formula	symmetry	system	method	remark	result
AlH2Rh	R32	-	ML-HSE06+D3	-	cell volume per atom 8.8 Å3/atom
Al(110)/LuTaO4(11-1) stack	-	-	ML-r2SCAN+rVV10 with HSE06 band edges	this method failed a lab check	p-type barrier height 4.8 eV
TcK2CsO4	I-42m	-	ML-r2SCAN	-	stabilisation energy of the hole polaron 261 meV
FeTi3Pb2P6O24	P1	-	ML-r2SCAN+U and HSE06	-	max. polar LO freq. 1250 cm^-1
BaMgCu	P-62m	-	ML-r2SCAN	-	degree of spin polarization of the current 0 %
K2SCl2F4	I4/mmm	-	ML-r2SCAN shifted to the HSE06 gap	-	η_max of an ideal 0.5 μm thick solar cell (direct transitions only) 0 %
C10H10W2NaO4ReSe2	P-1	-	ML-r2SCAN+rVV10 shifted to the HSE06 gap	-	Abbe number Vd 9
PtV2	Cmcm	-	ML-r2SCAN	-	hydrostatic bulk modulus 197 GPa
Zn2V2Na12Ge3O19	P-1	-	ML-r2SCAN	-	cV(298 K) 0.74 J/g·K
Rh7Sn8Ga7InLa4	Pmm2	-	ML-r2SCAN	-	interband imaginary permittivity ε″ at 1 eV 27
Ga2Ag2Pd2ZrIn	P-4m2	-	ML-r2SCAN	-	interband imaginary permittivity ε″ at 0.75 eV 31
Bi2Cu3Tl5Te2Se6	P1	-	ML-r2SCAN+rVV10	-	atomization energy per atom 3.1 eV atom⁻¹
In3LaTe4	Pm-3m	-	ML-r2SCAN	-	Young's modulus (Y) 41 GPa
Ni(001) bonded to MgO(110)	-	-	ML-r2SCAN+rVV10	-	equilibrium interfacial distance d0 2.1 Å
Cu3Tm2KSe5 (101)	Cmcm	from the bulk band edges	ML-r2SCAN	4f levels left out	CBM depth below vacuum 3.3 eV
Hg2BSc	Cmmm	-	ML-r2SCAN	-	shear wave velocity 1.7 km/s
PbLa6K	P4/mmm	-	ML-PBEsol	-	Young's modulus (Y) 36 GPa
Sn2S3(001)/SnO2(100) interface	-	-	ML-r2SCAN+rVV10 with HSE06 band edges	-	CBO (Sn2S3 − SnO2) 1.3 eV
CuH9C7BrN5	P1	-	ML-r2SCAN+rVV10 shifted to the HSE06 gap	-	direct absorption onset at α = 1 μm⁻¹ 3.5 eV
SbO5S	P-1	-	ML-r2SCAN	-	hole DOS effective mass 3.6 m_0
InMg4Ba	Ama2	-	ML-r2SCAN	-	450 nm reflectance 68 %
Bi2NiFeSc2	I-42d	-	ML-r2SCAN shifted to the HSE06 gap	-	Δn at 589 nm 0.3
rhombohedral GeTe(11-20) on CuInSe2(110)	-	-	ML-r2SCAN+rVV10	-	interface dipole -0.2 eV
SrScGe3	Cmmm	-	ML-r2SCAN	-	C_abs/V of a small sphere in water (700–1350 nm) 6.0 μm²/μm³